Formula	Space group	Method	low-frequency dielectric constant
In1 O10 Sr2 Tl1 V2	P1̄	ML-r2SCAN	13
RbCoF3	Pm-3m	ML-r2SCAN+U and HSE06	6.3
Ac2 Bi3 F15	P4̄2₁m	ML-r2SCAN and HSE06	17
O4 Se1 Sn1	Pnma	ML-r2SCAN and r2SCAN+rVV10	15
As1 Be1 P1 Sn1	Cc	ML-r2SCAN and HSE06	12
Au1 Cr1 F1 O4	C2/m	ML-r2SCAN	7
α-Bi₂B₈O₁₅	-	ML-HSE06	7
O6 Sn1 Ta2	C2/c	ML-r2SCANh	56